Surrogate-model predictions for possibly hypothetical materials:

We ran ML-r2SCAN on a-Si67H28C5 (ρ = 2.097 g/cm³) (remark: a learned potential made the glass) and found that its εs is 13.4.
We ran ML-r2SCAN on glassy silicon tantalum aluminum zirconium oxide (Ta/(Si+Ta+Al+Zr) = 0.21, Al/(Si+Ta+Al+Zr) = 0.14, Zr/(Si+Ta+Al+Zr) = 0.07) (remark: a learned potential made the glass) and found that its εs is 6.50.